Within ML-r²SCAN with HSE06 band edges, TiN on 6H-SiC(0001) (remark: this method failed a lab check) is found to have an electron barrier height of 1.35 eV.
Within ML-HSE06, the (010) surface of Ga5Ge2 (Cm) (from the bulk band edges) is found to have an E_vac − E_VBM of 4.94 eV.
A dilute Au solute in V (Im-3m) was studied in ML-r2SCAN, where its solution energy referenced to the solute's elemental chemical potential equals -0.63 eV.
Within ML-r²SCAN and r²SCAN+rVV10, CdZr(AsO4)2 (C2/m) is found to have a high-frequency relative permittivity of 3.44.
the junction between NaSbO₃ and LaₓBi₁₋ₓScO₃ (x = 0.5) grown on KTa₀.₅Sb₀.₅O₃(001) was studied in an ML model of a dielectric-dependent hybrid + spin-orbit coupling (remark: this method failed a lab check), where its ΔEv (NaSbO₃ relative to La₀.₅Bi₀.₅ScO₃) equals -1.43 eV.
amorphous hafnium magnesium yttrium oxynitride (Mg/(Hf+Mg+Y) = 0.16, Y/(Hf+Mg+Y) = 0.07, N/(N+O) = 0.47) was studied in ML-r²SCAN+rVV10 (remark: a learned potential made the glass), where its Young modulus equals 154 GPa.
AgBaBiIr₆Sn₈ (I4/mmm) was studied in ML-r2SCAN (remark: without LO-TO splitting), where its highest optical phonon frequency at Γ equals 219 1/cm.
Cd₃Gd₂₁Ru₇Ti₄ (I-42d) was studied in ML-r2SCAN, where its bulk elastic modulus equals 60 GPa.
the (110) indium metal surface (P-42₁m) was studied in ML-r2SCAN, where its surface energy σ equals 0.40 J m⁻².
Within ML-r2SCAN, Br₂I₄O₁₈Zn₃ (P6₃mc) is found to have an estimated Eg of 3.12 eV.
La8SnGe5 (I-4) was studied in ML-PBEsol, where its bulk elastic modulus equals 54 GPa.
ScTi4N5 (Immm) was studied in ML-r2SCAN, where its free-carrier plasma frequency equals 6.19 eV.
Within ML-r²SCAN+U, Ba₃Bi₂O₁₆P₄ (P31m) is found to have a bulk elastic modulus of 60 GPa.
Within ML-r²SCAN+rVV10, a B1 KF(100)/fcc Cu(110) junction (remark: this method failed a lab check) is found to have a W_sep of 0.63 J m⁻².
HfIn₃₂P₂₄Sb₇ (Cmm2) was studied in ML-r²SCAN+rVV10, where its formation energy equals -0.24 eV per atom.
A substitutional chlorine impurity at the oxygen site (ClO) in scandium pyrosilicate (Fd-3m) (in the growth environment that most promotes this defect) was studied in ML-r²SCAN with HSE06 band edges (remark: further charges may be stable), where its formation energy with the Fermi level at midgap equals 3.06 eV.